Estimates, from a fitted model

Columns: ML-estimated formation enthalpy [eV/atom]; ML-estimated atomic volume Ω [Å³]; ML-estimated shear modulus μ [GPa]; ML-estimated hardness [GPa]
SrEr<sub>2</sub>Br<sub>2</sub>Cl<sub>6</sub> = -2.54 28.0 12.0 0.99
CsTaN2 (Fd-3m) = -1.03 21.1 32.6 6.1
ScPbF<sub>7</sub> = -2.96 14.74 22.3 2.20
FeAg<sub>4</sub>As<sub>2</sub>PbS<sub>8</sub> = -0.28 21.9 15.7 1.43
GdCr<sub>6</sub>As<sub>6</sub> = -0.46 16.32 60 6.3
YRh<sub>0.86</sub>Ga<sub>0.14</sub> = -0.79 20.6 35.4 3.67
LiBaN (Pnma) = -0.57 19.76 18.5 3.05
ScC = -0.71 12.55 100 15.2
SCN = 0.50 17.87 5.7 1.19
RbBrCl2 = -1.22 32.2 4.87 0.375
Y<sub>2</sub>O<sub>2</sub>C<sub>2</sub> (C2/m) = -2.34 14.39 39.6 7.3
Fe<sub>1.1</sub>Sb<sub>0.9</sub>O<sub>4</sub> = -1.67 10.86 98 10.6
NaCBrO = -1.20 20.8 7.0 0.99
BrH<sub>2</sub>LiO<sub>3</sub> = -0.81 11.94 12.2 1.30
Li(CuTe)<sub>2</sub> = -0.42 21.1 16.1 1.45
SrAs2 = -0.82 25.9 24.1 2.99
HSn2Br5 = -0.74 28.6 7.4 0.53
LiHSe = -0.73 17.91 8.5 1.10
SmGeSe (Pnma) = -1.44 23.1 46.4 4.09
Al(HS)3 (P21/c) = -0.58 18.28 6.9 1.16
ScGa<sub>2</sub>Cu = -0.53 15.99 58 4.11
LuSCl = -2.43 25.5 19.5 2.33
Na<sub>3</sub>CF<sub>7</sub> = -2.69 12.61 12.1 0.88
CaMg(GeO<sub>3</sub>)<sub>2</sub> (R-3) = -2.59 11.55 71 8.0
MnSiNi<sub>2</sub> = -0.44 11.65 49.0 3.95
P<sub>3</sub>Ni<sub>5</sub> = -0.53 11.52 61 4.85
Ni<sub>2</sub>Ge = -0.31 11.61 49.1 3.81
Ag<sub>9</sub>TlO<sub>5</sub> = -0.22 16.93 13.5 1.60
Cu<sub>2</sub>P = -0.13 13.04 44.2 2.50
NaNI<sub>2</sub>Cl<sub>8</sub> = -0.38 28.9 4.88 0.65
CeSi3 = -0.54 18.33 61 4.53
Ga<sub>3</sub>Sn (P6<sub>3</sub>/mmc) = -0.04 21.1 18.0 1.26